Estimated by a model fitted to DFT

According to estimated r2SCAN+rVV10, I4/mmm Ba2PbO4(001) on Fm-3m CsH(100) has a work of separation W_sep of 0.77 J/m2.
At the estimated r2SCAN+rVV10 level, cubic niobium carbide (100) covered by tetragonal Ta₄N₅ (001) shows a work of separation W_sep of 2.47 J/m2.
According to estimated r2SCAN+rVV10, monoclinic indium niobate (010) covered by trigonal Ti₃O (101̄0) (remark: this method failed a lab check: work of separation) has a work of separation W_sep of 3.29 J/m2.
At the estimated r2SCAN+rVV10 level, cubic zirconia (111) covered by cubic thorium monoselenide (100) (remark: this method failed a lab check: work of separation) shows a work of separation W_sep of 1.18 J/m2.
At the estimated r2SCAN+rVV10 level, P4/mmm TiAlN2(001) [rock salt (100)] on I4/m Ti4O5(001) shows a work of separation W_sep of 1.93 J/m2.
According to estimated r2SCAN+rVV10, monoclinic molybdenum dioxide (101̄) covered by cubic lanthanum bismuthide (100) has a work of separation W_sep of 1.35 J/m2.
According to estimated r2SCAN+rVV10, cubic copper (100) covered by tetragonal Nb₂₁S₈ (110) has a work of separation W_sep of 3.44 J/m2.
At the estimated r2SCAN+rVV10 level, orthorhombic K₂PtS₂ (001) covered by orthorhombic strontium stannate (010) shows a work of separation W_sep of 0.6 J/m2.
At the estimated r2SCAN+rVV10 level, P63/mmc Ru(0001) on Fm-3m Pb(110) shows a work of separation W_sep of 2.5 J/m2.
At the estimated r2SCAN+rVV10 level, cubic indium phosphide (110) covered by titanium disilicide (010) [Fddd] (remark: this method failed a lab check: work of separation) shows a work of separation W_sep of 1.48 J/m2.
According to estimated r2SCAN+rVV10, rhombohedral RbTmS₂ (0001) covered by cubic thallium hexachloroplatinate (111) has a work of separation W_sep of 0.45 J/m2.
According to estimated r2SCAN+rVV10, trigonal barium magnesium niobate (112̄0) covered by cubic hafnium oxide (110) has a work of separation W_sep of 1.71 J/m2.
According to estimated r2SCAN+rVV10, trigonal Co₂AlSi₂ (011̄1) covered by orthorhombic hafnium digermanide (010) has a work of separation W_sep of 3.1 J/m2.
At the estimated r2SCAN+rVV10 level, the palladium (111)–B-ended molybdenum diboride (0001) interface (remark: this method has passed no lab check, and failed one on pairs that react) shows a work of separation W_sep of 3.94 J/m2.
At the estimated r2SCAN+rVV10 level, monoclinic titanium trisulfide (001) covered by cubic boron nitride (100) shows a work of separation W_sep of 0.84 J/m2.
At the estimated r2SCAN+rVV10 level, trigonal MgO₂H₂ (0001) covered by cubic cesium lead chloride (100) shows a work of separation W_sep of 0.33 J/m2.